Table 1. Selected properties of Sr$_2$Fe$_{0.64}$Ni$_{0.36}$TeS$_6$. ML-estimated highest phonon frequency: 434 cm⁻¹
Table 1. Selected properties of Er$_2$NiS$_2$. ML-estimated highest phonon frequency: 312 cm⁻¹